Estimates, from a fitted model

# ML-estimated bulk modulus [GPa]; ML-estimated formation enthalpy [eV/atom]; ML-estimated tensile modulus [GPa]; ML-estimated Debye characteristic temperature [K]; ML-estimated average volume per atom [Å³]
Al0.6Ga0.4PO4: 34 -2.8 67 452 13.07
As₂Te₂Se: 42 -0.08 54 198 26.7
Ag₂CrSe₄: 26 -0.27 28 146 24.0
tetragonal ClGeMn₂Pt₂ (I4/mmm): 90 -0.66 90 223 17.33
Si2O: 66 -1.1 110 527 16.45
TiNi₁.₀₂₄Sn₀.₉₂Ge₀.₀₈: 130 -0.58 170 420 17.18
ScMo₂: 170 -0.06 150 352 17.98
KEuFe₄P₄: 65 -0.73 120 358 16.96
BaCaLa₂SeS₄: 56 -2.4 77 261 26.7
Ca5S3O12: 63 -2.7 73 432 13.25
VInNi: 130 -0.14 150 334 15.81
Ag₅Sn₃: 74 -0.03 63 193 20.1
Zn₀.₃₅Pt₁.₆₅: 250 -0.22 210 265 14.82
SNbP₄: 100 -0.59 160 484 17.19
Al₂Cd₃Si₃HgO₁₃: 150 -2.5 160 466 11.01
Ce(OsBi₃)₄: 78 -0.02 80 164 26.3
Mg₀.₅₆Fe₀.₄₄O: 160 -2.4 210 654 9.72
monoclinic F₇YZr (P2₁): 46 -4.2 80 380 15.14
Na₄Ge₀.₁Si₂₃.₉: 80 -0.04 120 504 19.64
Ba₀.₉₂Ni₄Sb₃.₆₁Sn₈.₃₉: 80 -0.33 100 259 22.8
RbFeOF₂: 51 -2.4 72 321 15.42
HfF₂: 100 -3.1 120 313 12.95
NiAs₂Pb₂O₈: 66 -1.4 80 297 14.03
Nb₃SnSe₆: 65 -0.9 90 244 22.7
Ca₃MnO₄: 120 -3.0 180 586 13.19
Mg₃Sn₂: 40 -0.23 57 288 25.2
Eu₂PN₄: 140 -1.3 180 414 13.03
AsH2I2KO9: 27 -1.0 39 249 14.20
Ga₆Sb: 52 -0.05 72 241 22.1
ScSi5 (P6/mmm): 100 -0.19 150 554 17.65
Sr₂TiPtO₆: 170 -2.6 190 407 12.08
Cu₀.₀₆Zn₁.₈₆Ru₁.₀₄O₄: 170 -1.5 140 421 11.00